# Estimates from a network trained on simulations

## SrBi2Y2Al2SiO12 (I41/acd)
ML-hybrid DFT (HSE06) results
ΔHf: -2.8 eV atom⁻¹

## a-Se0.59S0.41
ML-r2SCAN+D3 results
remark: a learned potential made the glass
energy of formation per atom: 0.1 eV atom⁻¹